Estimated by a model fitted to DFT

{"formula": "α-quartz SiO2", "case": "C on Si's site next to Na on Si's site", "xc": "ML-HSE06", "binding energy (attraction positive) for C_Si(0) + Na_Si(-1) → C_Si–Na_Si(-1) [eV]": 1.72}
{"formula": "sinoite (Si2N2O)", "case": "nearest-neighbor pair of a H atom at an interstitial site and a vacant O site", "xc": "ML-predicted HSE06", "pair binding energy at total charge 0 [eV]": 1.76}
{"formula": "wurtzite GaN", "sg": "P63mc", "case": "Be-on-Ga substitution next to the Hf_Ga substitutional defect", "xc": "surrogate HSE06", "neutral-state association energy [eV]": 3.38}
{"formula": "Hf0.5Zr0.5O2 in hafnia's polar orthorhombic form, with Hf and Zr in alternate (001) planes", "case": "Na on Hf's site next to a vacancy of Zr", "xc": "estimated HSE06", "binding energy in the neutral charge state [eV]": 1.46}
{"formula": "zinc-blende CdTe", "case": "Li interstitial in the first coordination shell of one Ti atom in place of a host Cd atom", "xc": "ML-predicted HSE06", "binding energy of the +3 complex [eV]": -0.65}
{"formula": "crystalline InGaZnO4, with Ga and Zn ordered in rows", "case": "Hf at a site normally held by In directly beside the Na_Zn substitutional defect", "xc": "ML-predicted HSE06", "reaction energy gain for Hf_In(+1) + Na_Zn(0) → Hf_In–Na_Zn(+1) [eV]": 0.18}
{"formula": "β-Ga2O3", "case": "Ti_Ga-W_Ga pair", "xc": "surrogate HSE06", "association energy for Ti_Ga(+1) + W_Ga(+1) → Ti_Ga–W_Ga(+2) [eV]": -0.34}
{"formula": "4H-SiC", "sg": "P63mc", "case": "B substituting for C beside As on the C site", "xc": "estimated HSE06", "binding energy (positive if they attract) (Fermi level at mid-gap) [eV]": 0.52}
{"formula": "sphalerite (ZnS)", "case": "Cu replacing a Zn atom next to a Cu_i interstitial", "xc": "ML-estimated HSE06", "binding energy (positive if they attract) (Cu_Zn(0) + Cu_i(+2) → Cu_Zn–Cu_i(+2)) [eV]": 0.52}
{"formula": "wurtzite BeO", "case": "nearest-neighbour configuration of Re at a site normally held by Be and the Si_Be substitutional defect", "xc": "estimated HSE06", "binding energy in the neutral charge state [eV]": 1.38}
{"formula": "θ-Al2O3", "sg": "C2/m", "case": "Cl on O's site next to N on O's site", "xc": "surrogate HSE06", "binding energy (positive if they attract) (Fermi level at the conduction band's bottom) [eV]": 0.24}
{"formula": "C", "sg": "Fd-3m", "case": "Mg_C-Pt_C complex", "xc": "estimated HSE06", "stabilization energy of the pair in Mg_C(+1) + Pt_C(0) → Mg_C–Pt_C(+1) [eV]": 6.11}
{"formula": "rhombohedral LaAlO3", "sg": "R-3c", "case": "Zr substituting for La beside substitutional Sr on the La sublattice", "xc": "ML-HSE06", "binding energy in the neutral charge state [eV]": 4.77}
{"formula": "zinc-blende GaP", "sg": "F-43m", "case": "nearest-neighbour configuration of one B atom in place of a host Ga atom and In substituting for Ga", "xc": "estimated HSE06", "binding energy, neutral complex from neutral partners [eV]": 0.1}
{"formula": "zinc-blende InP", "case": "complex of Cd at a site normally held by In and La substituting for In at nearest-neighbour separation", "xc": "ML-HSE06", "binding energy when E_F lies at the valence band's top [eV]": 0.14}
{"formula": "monoclinic HfO2", "case": "Al on Hf's site next to interstitial O", "xc": "ML-estimated HSE06", "binding energy associated with Al_Hf(-1) + O_i(-2) → Al_Hf–O_i(-3) [eV]": 0.03}